| Formula | Space group | Case | Functional | Formation energy of a close antisite pair [eV] |
|---|---|---|---|---|
| Li21BeBi3Se7 | F-43m | Be–Se exchange defect, charge: 0 | ML-r²SCAN | 3.8 |
| Pt2CuAu | R-3m | Pt–Au exchange defect, charge: 0 | ML-r²SCAN | 0.1 |
| gallium molybdate | Pbcn | Ga–Mo exchange defect, charge: 0 | ML-r²SCAN | 4.5 |
| AgPSe | Cmc2_1 | Se–P exchange defect, charge: 0 | ML-r2SCAN+rVV10 | 1.5 |
| pyrochlore calcium pyroniobate | - | Ca–Nb exchange defect, charge: 0 | ML-r²SCAN | 0.8 |
| Y3WCu5 | P-62m | Cu and W on each other's sites, charge: 0 | ML-r²SCAN | 0.5 |
| NaAl7ON7H | C2/m | N–H exchange defect, charge: 0 | ML-r²SCAN | 3.3 |
| Mg2CdSe3 | Cmc21 | Mg and Cd on each other's sites, charge: 0 | ML-r2SCAN+rVV10 | 0.1 |
| Pd2RhTe4 | C2/m | Te–Rh exchange defect, charge: 0 | ML-r²SCAN | 2.3 |
| Pr3Ni6Hf5 | Pmmn | Ni–Hf exchange defect, charge: 0 | ML-r²SCAN | 2.0 |
| Hf4Sr3 | P6/mmm | Sr–Hf exchange defect, charge: 0 | ML-r²SCAN | 1.5 |
| Mg14ZrZn | P-6m2 | Mg–Zn exchange defect, charge: 0 | ML-r²SCAN | 0.0 |
| Ti2Nb3CrAs2 | C2/m | Ti–Nb exchange defect, charge: 0 | ML-r²SCAN | 0.0 |
| ZnAl2Te4 | P-42m | Al and Te on each other's sites, charge: 0 | ML-r2SCAN+rVV10 | 5.2 |
| CaVZn4O10 | C2/m | Ca–Zn exchange defect, charge: 0 | ML-r2SCAN+U | 1.1 |
| Al2NP | P-4m2 | N–Al exchange defect, charge: 0 | ML-r2SCAN+rVV10 | 9.7 |